Estimates from a network trained on simulations:

formula	symmetry	theory	result
Ga1 In1 Rh1 Ta1	I-4m2	ML-DFT (r2SCAN)	reflectivity at the bottom of the spectral dip 48.9 %
Ca1 Li2 Ni1 O7 Sr4	P-1	ML-r2SCAN+U and HSE06	electronic polarisability 21.1 Å³ per formula unit
Bi2 Mo1 O6	Ccce	ML-DFT (r2SCAN)	estimated dE_g/d ln V 4.99 eV
V4CrRu5	P4/mmm	ML-DFT (r2SCAN)	width of the energy range where the principal components of Re ε differ in sign 0.000 eV
La4 N1 S3	Cmmm	ML-DFT (r2SCAN)	Im ε_inter at ħω = 1.5 eV 3.40
Ga9 Hf1 Zr2	P4/mmm	ML-DFT (r2SCAN)	minimum plasma energy ħω_p 6.13 eV
Ca3Mn2O7	Cmc21	ML-r2SCAN+U and PBEsol+U	largest shear piezoelectric strain coefficient 3.37 pC/N
Cd2 O7 P2	P2₁/c	ML-DFT (r2SCAN)	maximum polar-mode LO frequency ωLO 1236 cm⁻¹